Estimates, from a fitted model

Columns: ML-estimated formation energy [eV/atom]; ML-estimated θ_D [K]
LiBa₃O₄ | -2.67 285
CeIn₄ | -0.42 180
K0.8Cs0.2HF2 | -2.42 266
CrCeN₂ | -1.33 493
K₂Sb₄O₁₁ | -1.75 401
Pb₃Hf₅ | -0.36 181
FeY₃ | -0.06 231
Ga₂Li₃F₉ | -3.10 456
SrH₄O₃ | -1.67 393
SnCl₄ | -1.07 135
AlCuSiO₄F | -2.79 631
SrK₂Br₄ [P4/mmm, No. 123] | -2.23 162
Bi₂Mg | -0.18 135
Rb₂TeBr₄.₈₁Cl₁.₁₉ | -1.23 135
S₃Bi | -0.26 196
NiNa₂F₆ [Fm3̄m, No. 225] | -2.26 319
Co₀.₃₂Mg₀.₆₈O | -2.51 716
Ti2FeIr | -0.62 381
La₃Si₂Cl₁₇ | -2.15 200
V3CO8 [P21/m] | -2.24 466
Hf₂Ca₃O₇ | -3.66 502
Sr₅Dy | 0.03 137
ZrNdRb₄AsO₈ | -2.58 310
H2Se | -0.06 166
MgK₂I₂N₂O₁₂ | -1.02 273
PtNa₂F₆ [P3̄m1, No. 164] | -2.28 269
LiAlH2CO5 | -2.07 549
Sr₂P | -1.00 230
Sn₅Cd₆ | -0.01 161
KH3Cl4 | -1.12 205
BaCo₀.₈₆Ni₀.₁₄Se₂ | -1.28 208
CrMnPrO₄ | -2.82 473